# Machine-learning estimates for known or invented materials

## Bi2(SO4)3 (space group No. 148)
ML-r2SCAN shifted to the HSE06 gap results
ν_d: 38.8

## BaMgSi4O10 (space group P-1)
ML-r²SCAN results
α_e: 2.94